InPSSe3 (P1, No. 1) / ML-r²SCAN+rVV10 / conduction-band effective mass: 0.8 m₀
ClH12NO3STe7 (P-1, No. 2) / ML-r²SCAN+rVV10 / conduction-band effective mass: 0.7 m₀
Br4CdFe (R-3m, No. 166) / ML-r²SCAN+U+rVV10 / conduction-band effective mass: 2.5 m₀
BrCl19K4Na6Y3 (R3, No. 146) / ML-r²SCAN+rVV10 / conduction-band effective mass: 19 m₀
F6GeRh (P-4m2, No. 115) / ML-r2SCAN / conduction-band effective mass: 3 m₀
Ag2BiCl6Cs (R3, No. 146) / ML-r²SCAN+rVV10 / conduction-band effective mass: 1.2 m₀
AgBa2O5U (Cmc2_1, No. 36) / ML-r²SCAN+rVV10 / conduction-band effective mass: 4 m₀
Ac3Al2O9P (P-3m1, No. 164) / ML-r²SCAN+U / conduction-band effective mass: 0.7 m₀
Cl2GdI (C2/m, No. 12) / ML-r²SCAN+rVV10 / conduction-band effective mass: 16 m₀
C7H7BHf2O (P-1, No. 2) / ML-r²SCAN+rVV10 / conduction-band effective mass: 3 m₀
Br3GdI3Li3 (Cm, No. 8) / ML-r²SCAN+rVV10 / conduction-band effective mass: 22 m₀
AgF8Rb2 (Imm2, No. 44) / ML-r2SCAN / conduction-band effective mass: 6 m₀
BMoN11Zr6 (I-4, No. 82) / ML-r2SCAN / conduction-band effective mass: 1.0 m₀
GeP4S7 (P-3m1) / ML-r²SCAN+rVV10 / conduction-band effective mass: 0.3 m₀
RbSr(NO3)I2 (P63/mmc) / ML-r²SCAN+rVV10 / conduction-band effective mass: 2.2 m₀
K2EuNb5O15 (Pbam) / ML-r2SCAN / conduction-band effective mass: 19 m₀
RbBa2SbO5 (Immm) / ML-r2SCAN / conduction-band effective mass: 0.5 m₀
NbS21Ta2Y9 (I4mm, No. 107) / ML-r2SCAN / conduction-band effective mass: 1.2 m₀
BiCsK (R3m, No. 160) / ML-r²SCAN+rVV10 / conduction-band effective mass: 0.21 m₀
H24C30N3O9F (Cc, No. 9) / ML-r²SCAN+rVV10 / conduction-band effective mass: 14 m₀
FO4RuZn (C2/m, No. 12) / ML-r2SCAN / conduction-band effective mass: 6 m₀
Cl3CuKTl (Cmcm, No. 63) / ML-r²SCAN+rVV10 / conduction-band effective mass: 0.6 m₀
LiORb (Immm, No. 71) / ML-r2SCAN / conduction-band effective mass: 0.4 m₀
CsH4LiMg (P6_3, No. 173) / ML-r2SCAN / conduction-band effective mass: 0.8 m₀
Li4CaCu3F12 (R-3) / ML-r2SCAN / conduction-band effective mass: 35 m₀
Cl6Ga3KNa2 (I4_1/amd, No. 141) / ML-r²SCAN+rVV10 / conduction-band effective mass: 0.6 m₀
BiPSe4 (P-1, No. 2) / ML-r²SCAN+rVV10 / conduction-band effective mass: 0.6 m₀
VSbSe3 (Pnma) / ML-r²SCAN+rVV10 / conduction-band effective mass: 1.5 m₀
Sr28La3Bi8Sb7O14 (P-1) / ML-HSE06 with spin-orbit coupling where it matters / conduction-band effective mass: 0.5 m₀
Cr(NH3)2HP2O7·3H2O (P-1, No. 2) / ML-r²SCAN+U+rVV10 / conduction-band effective mass: 26 m₀
Br2F2Pt (P4_2/ncm, No. 138) / ML-r²SCAN, without spin-orbit coupling, over all directions / conduction-band effective mass: 0.9 m₀
KRb3Na2Al2Br12 (Pm) / ML-r²SCAN+rVV10 / conduction-band effective mass: 0.4 m₀